Rough figures, taken from calculations and perturbed at random.

Approximate PBE0 predicts the (+3/+1) thermodynamic transition level above the valence band edge for a pair made of O-site C and Hf-site Y in ordered Hf₀.₅Zr₀.₅O₂ (Pc, monoclinic, ordered mixed crystal) (remark: the host may rearrange around C_O–Y_Hf(+3)) to be about 3.5 eV.
Applied to In on Ga's site next to Li on Ga's site in beta-Ga2O3 (C2/m), approximate HSE gives the E_bind (n-type limit, EF = Ec, isolated defects minus complex) as about -0.14 eV.
Checked the approximate r²SCAN work of separation with slabs frozen at the interface geometry for CrIr/a-HfO₂ (remark: a learned potential made the glass) and got 3.30 J m⁻².
System: a sulvanite-type Cu₃VSe₄(110)/tetragonal InGaP₂(112) [zincblende (110)] heterostructure; functional: approximate r2SCAN+rVV10 with HSE06 band edges; conduction band step from InGaP₂ to Cu₃VSe₄: about 0.09 eV.
For the E_bind (neutral defects, isolated defects minus complex) of a pair made of Ti-site Nb and a vacancy on the O sublattice in antiferrodistortive O₃SrTi (remark: sensitive to the host's soft mode; the perfect host can distort, which the reference lacks), approximate HSE yields about -1.16 eV.
At the approximate r²SCAN level, the activation energy of diffusion for V_Nb-mediated Cu_Nb diffusion in Nb (Im3̄m, cubic, bcc) is 3.4 eV.
